Machine-learning estimates, not calculations

According to ML-estimated HSE06, a complex of substitutional gold on the carbon sublattice and fluorine substituting for carbon in 4H-SiC (remark: shallow levels aren't counted) has a E(+3/+2) − E_VBM of 0.25 eV.